La2CuAlS5 in Cmc21 by ML-r2SCAN meta-GGA -> highest e31,f under substrate clamping 0.62 C/m²